ML-r2SCAN meta-GGA predicts that Sc₂MoGa₅ (I4mm, No. 107) has a largest spin moment within a sphere of 0.54 μB.

ML-r²SCAN with HSE06 band edges predicts that a P_O center in Hf₃SiO₈ (I4̄2m, No. 121) (under the most favorable growth conditions for the defect) (remark: further charges may be stable) has a formation energy with Fermi level at valence band top (charge 0) of 4.30 eV.

ML-r²SCAN+rVV10 with HSE06 band edges predicts that an Immm RbO(011)/P4₂/mnm MgF₂(101) heterostructure, fit 2 has a conduction offset (film less substrate) of 1.46 eV.

ML-DD-r²SCANH predicts that CaP2S6 (Pmn21) has an excess of the least direct gap over the band gap by DD-r2SCANH of 0.027 eV.

ML-r2SCAN meta-GGA predicts that Ga₄Re₆O₁₉ (I23, No. 197) has a cohesive energy of 5.56 eV/atom.

ML-r²SCAN+rVV10 predicts that Ba₂MgGaN (P2₁/m, No. 11) has a reflectance (650 nm) of 34.5 %.

ML-r²SCAN+rVV10 predicts that R3m NiS(022̄1)/Fm3̄m KI(110) has a shortest distance across of 2.69 Å.

ML-r²SCAN+rVV10 predicts that Au₂BiSn (Pmmn, No. 59) has a lowest plasma frequency of 6.20 eV.

ML-r2SCAN meta-GGA predicts that BaBGa₂Ge (P4mm, No. 99) has a cohesive energy of 3.82 eV/atom.

ML-r2SCAN meta-GGA gives PtTi₂ (Cmcm, No. 63) an interband ε2 (1.25 eV) of 38.1.

ML-r²SCAN+rVV10 predicts that Sr₃Ta₁₂Zn₉Te₄O₅₀ (P31m, No. 157) has a density of 7.47 g/cm³.

ML-r²SCAN+rVV10 predicts that CaAg₂SiSe₄ (R3̄, No. 148) has a hole mass (in the ab plane) of 0.58 m_e.